Estimated by a model fitted to DFT

P4/nmm LaOF(001) on P63/mmc WSe2(0001) by estimated r²SCAN+rVV10 -> ideal work of separation (W_sep) 0.33 J m-2
cubic Ge(110) covered by cubic Nb3Al2C(110) by estimated r²SCAN+rVV10 (remark: this method failed a lab check: work of separation) -> ideal work of separation (W_sep) 2.73 J m-2
Fd-3m CoCr2O4(100) on Pm-3m BaSnO3(100) by estimated r²SCAN+rVV10 -> ideal work of separation (W_sep) 2.01 J m-2
Fd-3m Ti2C(100) on P-3m1 SnS2(0001) by estimated r²SCAN+rVV10 (remark: this method failed a lab check: work of separation) -> ideal work of separation (W_sep) 3.35 J m-2
triclinic Mg2V2O7(001) covered by orthorhombic Ru5Si3(100) by estimated r²SCAN+rVV10 (remark: this method failed a lab check: work of separation) -> ideal work of separation (W_sep) 1.31 J m-2
orthorhombic CuSbS2(001) covered by rhombohedral RbLaS2(10-14) by estimated r²SCAN+rVV10 -> ideal work of separation (W_sep) 0.52 J m-2
hexagonal Ti3Se4(10-10) covered by cubic MgAu(110) by estimated r²SCAN+rVV10 -> ideal work of separation (W_sep) 1.07 J m-2
I41/a CaWO4(001) on Pmc21 AlGaN2(010) [wurtzite (10-10)] by estimated r²SCAN+rVV10 -> ideal work of separation (W_sep) 1.05 J m-2
orthorhombic Cr3C2(100) covered by hexagonal YSi2(10-10) by estimated r²SCAN+rVV10 -> ideal work of separation (W_sep) 3.82 J m-2
orthorhombic TaB(111) covered by hexagonal MgB2(10-10) by estimated r²SCAN+rVV10 -> ideal work of separation (W_sep) 4.73 J m-2
tetragonal MoO2(100) covered by orthorhombic SrSn(010) by estimated r²SCAN+rVV10 -> ideal work of separation (W_sep) 1.58 J m-2
monoclinic MgWO4(010) covered by hexagonal ZrB2(10-11) by estimated r²SCAN+rVV10 (remark: this method failed a lab check: work of separation) -> ideal work of separation (W_sep) 0.99 J m-2
Pd(111)/PbF2(111) (fluorite type) by estimated r²SCAN+rVV10 (remark: this method failed a lab check: a work of adhesion's change between two substrates) -> separation work 0.9 J m-2
cubic SrTe(100) covered by SiO2(001) [P41212] by estimated r²SCAN+rVV10 -> ideal work of separation (W_sep) 1.58 J m-2
hexagonal Sm(0001) covered by hexagonal Hf(0001) by estimated r²SCAN+rVV10 -> ideal work of separation (W_sep) 2.83 J m-2
cubic Ta3Al2C(110) covered by orthorhombic CoB(110) by estimated r²SCAN+rVV10 -> ideal work of separation (W_sep) 4.88 J m-2